Estimates from a network trained on simulations for known or invented materials (not first-principles results):

Ca2Ta3Cr5Ni5B10 [Imm2], neutral Ni vacancy, Ni-rich conditions / ML-r2SCAN meta-GGA / formation energy: 1.93 eV
CaZnOS (calcium zinc oxysulfide) [Cmcm], neutral S vacancy, S-rich conditions / ML-r2SCAN meta-GGA / formation energy: 3.90 eV
Zr2Ti6Fe3As3P9Ir [P2/m], neutral P vacancy, P-rich conditions / ML-r2SCAN meta-GGA / formation energy: 1.96 eV
RhHP8 [P-31c], neutral Rh vacancy, Rh-rich conditions / ML-r2SCAN meta-GGA / formation energy: 4.26 eV
Ta11Nb8AlFe8Rh2 [R-3m], neutral Fe vacancy, Fe-rich conditions / ML-r2SCAN meta-GGA / formation energy: 2.20 eV
MnHf3O6 [C2/m], neutral O vacancy, O-rich conditions / ML-r2SCAN meta-GGA / formation energy: 5.82 eV
MnMoGe [Pnma], neutral Ge vacancy, Ge-rich conditions / ML-r2SCAN meta-GGA / formation energy: 1.92 eV
ordered Bi2Ge0.25Si1.75O7 [Cm], neutral O vacancy, O-rich conditions / ML-r2SCAN meta-GGA / formation energy: 3.31 eV
Ca21La14S43 [P-62c], neutral S vacancy, S-rich conditions / ML-r2SCAN meta-GGA / formation energy: 3.66 eV
La3Bi2Te3 [P63/mcm], neutral La vacancy, La-rich conditions / ML-r2SCAN+rVV10 / formation energy: 4.56 eV
CsScZr2S6 [P-31m], neutral S vacancy, S-rich conditions / ML-r2SCAN meta-GGA / formation energy: 4.11 eV
Cu3VF4 [P-43m], neutral Cu vacancy, Cu-rich conditions / ML-r2SCAN meta-GGA / formation energy: -0.52 eV